Estimated by a model fitted to DFT

The C interstitial and F at a site normally held by C side by side in 4H-SiC (P63mc) was studied in ML-HSE06, where its binding energy with the Fermi level at the valence band's top equals -0.33 eV.